| Formula | Symmetry | System | Method | Remark | Result |
|---|---|---|---|---|---|
| a-La0.67N0.33 (mass density 2.384 g cm⁻³) | - | - | ML-r²SCAN+rVV10 | a learned potential made the glass | energy of formation -0.85 eV/atom |
| Ba8Zn6Ag5Au4 | P-1, #2 | - | ML-r²SCAN, from the Fermi surface | - | ⟨ωp⟩ 2.46 eV |
| a-Si0.43Ta0.29Mg0.24Y0.04O1.89 | - | - | ML-r2SCAN | a learned potential made the glass | estimated band gap including tail states 3.96 eV |
| Ba2CaWS6 | Fm-3m, #225 | barium-site lanthanum | ML-r²SCAN with HSE06 band edges | further charges may be stable | (+/0) defect level above the top of the valence band 1.17 eV |
| In3AlSb4 | P-43m, #215 | indium self-interstitial, optimal growth conditions for forming the defect | ML-r²SCAN+rVV10 with HSE06 band edges | further charges may be stable | formation energy (EF = Eg/2) 1.77 eV |
| TiGe2Sb | Cmcm | (010) surface | ML-RPBE | - | RPBE-calculated adsorption energy E_ads for CO -0.37 eV |
| a-Te0.52Se0.29Sb0.19 | - | - | ML-r²SCAN+rVV10 | a learned potential made the glass | material density 5.54 g/cm³ |
| Mg2RhPt9 | P4/mmm, #123 | - | ML-r2SCAN | - | estimated band gap 0.00 eV |
| ML gallium telluride supported on lead(110) | - | - | ML-r²SCAN+rVV10 | - | unrelaxed work of adhesion 0.32 J m⁻² |
| a-Ti0.44H0.29Ge0.27 (mass density 2.112 g cm⁻³) | - | - | ML-r2SCAN | a learned potential made the glass | low-frequency dielectric constant 16.7 |
| Hf4NiAg(102) surface | P4/mcc, #124 | - | ML-r2SCAN | - | WF 3.84 eV |
| GeSe4 | P-4, #81 | - | ML-r²SCAN+rVV10 | - | hole effective mass mh* 1.41 m_0 |
| film of iridium(001) on SnO2-ended barium stannate (001) (cubic perovskite structure) | - | - | ML-r²SCAN+rVV10 with HSE06 band edges | - | Schottky barrier to the conduction band 0.39 eV |
| Ti4Pt2C3 | R-3m, #166 | neutral vacancy on the titanium sublattice, Ti-rich | ML-r2SCAN | - | ΔEf 4.87 eV |
| tellurium (Te) | R-3m, #166 | dilute-limit Co incorporation | ML-r²SCAN+rVV10 | - | ΔH_sol (elemental solute reference) 0.20 eV |
| amorphous P74Co19Ti7 | - | - | ML-r2SCAN | a learned potential made the glass | energy of formation -0.30 eV/atom |
| SrScRhS4 | P21/m | (001) surface | ML-r2SCAN | - | E_surf 0.64 J m⁻² |
| monolayer Sb2Te3 on Rh(100) | - | - | ML-r²SCAN+rVV10 | - | unrelaxed work of adhesion 3.07 J m⁻² |
| zinc tin antimonide (ZnSnSb2) | I-42d, #122 | (101) facet | ML-r²SCAN+rVV10 | - | E_surf 0.67 J m⁻² |
| sillenite-type Bi12GeO20(211) surface | - | - | ML-r2SCAN | - | E_surf 0.59 J m⁻² |
| indium triphosphide on zinc oxide (10-10) | - | - | ML-r²SCAN with HSE06 band edges | this method failed a lab check | Schottky barrier to the conduction band -0.04 eV |
| (La,Th)Ox-inserted amorphous SiO2/HfO2 (inserted cations: 50% La, 50% Th) | - | - | ML-r2SCAN | a learned potential made the glass; this method failed a lab check; the HfO2 is largely crystalline | ΔVth -0.515 V |
| PbSeO4 | C2/c | (110) surface | ML-r²SCAN+rVV10 | - | E_vac − E_VBM 6.64 eV |
| Ca9La3Sc4Al32 | P-3m1 | - | ML-r2SCAN | - | compression modulus 67 GPa |